According to ML-DFT (r2SCAN), IrO4Pd in I41/amd has a vibrational Helmholtz energy A_vib at 200 K of 63.0 meV per atom.
At the ML-DFT (r2SCAN) level, Li3PS2Se2 in Cc shows a vibrational Helmholtz energy A_vib at 200 K of 28.3 meV per atom.
According to ML-DFT (r2SCAN), Fe4GaInO8 in C2/c has a vibrational Helmholtz energy A_vib at 200 K of 53.7 meV per atom.
According to ML-DFT (r2SCAN), O24P6ZnZr4 in R-3 has a vibrational Helmholtz energy A_vib at 200 K of 80.9 meV per atom.